Estimated by a model fitted to DFT

Calculations on Ga on the B sublattice directly beside O at a site normally held by N in BN (F-43m) with ML-HSE06 yield an energy gain upon Ga_B(0) + O_N(-1) → Ga_B–O_N(-1) of 2.23 eV. Calculations on In_Zr with a neighbouring V_Zr in the -5 charge state in tetragonal ZrO2 with estimated r2SCAN yield a migration barrier of 2.7 eV. Calculations on the Ba_Hf-P_Hf complex in monoclinic HfO2 (P21/c) with ML-predicted HSE06 (remark: shallow levels aren't counted) yield a E(-1/-3) − E_VBM of 4.56 eV. Calculations on the first-neighbour pair formed by B occupying one Si site and P substituting for C in 3C-SiC (F-43m) with ML-predicted HSE06 (remark: shallow levels aren't counted) yield a transition level above valence band (+1/0) of 0.05 eV. With ML-predicted HSE06, we obtain for a nearest-neighbor pair of substitutional tin on the zinc sublattice and arsenic in place of one zinc atom in wurtzite ZnO (remark: shallow levels aren't counted) a ε(+3/+2) above the valence band maximum of 1.84 eV. Calculations on Hf(i)(+4) in Y2O3 (Ia-3) (bixbyite) with surrogate HSE06 yield a hopping barrier for long-range diffusion of 2.03 eV. With estimated HSE06, we obtain for the Ti-on-Al substitution paired with P occupying one O site at nearest-neighbour distance in α-Al2O3 (R-3c) a binding energy (positive if they attract) (Fermi level at the valence band's top) of -1.65 eV. Calculations on a substitutional Ni dopant paired with vanadium in an interstitial position in diamond cubic Si with ML-estimated HSE yield a pair binding energy (energy cost of separating the pair) for Ni_Si^- + vanadium_i^+ ⇌ (Ni_Si–vanadium_i)^0 of 1.41 eV. With ML-HSE06, we obtain for N at an O site paired with interstitial Cu in beta-Ga2O3 (C2/m) a binding energy (positive if they attract) (N_O(+2) + Cu_i(+2) → N_O–Cu_i(+4)) of -1.13 eV. Calculations on a H_i interstitial beside substitutional Cd on the Ge sublattice in hexagonal GeO2 with surrogate HSE06 (remark: shallow levels aren't counted) yield a transition level above valence band (+1/0) of 1.17 eV. With estimated HSE06, we obtain for C on Hf's site next to P on Zr's site in HfZrO4 (Pc) (an ordered alloy) (remark: shallow levels aren't counted) a transition level below conduction band (+4/+3) of 5.13 eV. With ML-estimated HSE06, we obtain for substitutional calcium on the gallium sublattice next to a N_i interstitial in zinc-blende GaP a binding energy (positive if they attract) (Ca_Ga(-1) + N_i(-1) → Ca_Ga–N_i(-2)) of -0.15 eV. With ML-estimated HSE06, we obtain for a complex of substitutional Ag on the Si sublattice and a Si_i interstitial in zinc-blende SiGe (an ordered alloy) a binding energy (positive if they attract) (Fermi level at the conduction band's bottom) of 1.06 eV. With surrogate r2SCAN, we obtain for substitutional Ag on the Si sublattice diffusing with a Si vacancy in CoSi2 (fluorite-type) an activation energy for migration of 1.84 eV. With estimated HSE06, we obtain for a complex of oxygen in place of one tellurium atom and a hydrogen atom at an interstitial site in ZnTe (F-43m) (remark: shallow levels aren't counted) a +1/-1 level, VBM-referenced of 1.23 eV. Calculations on Mg substituting Ge and migrating via a Ge vacancy with charge -1 in Ge (diamond-cubic) with ML-predicted HSE06 yield an activation energy for migration of 1.24 eV.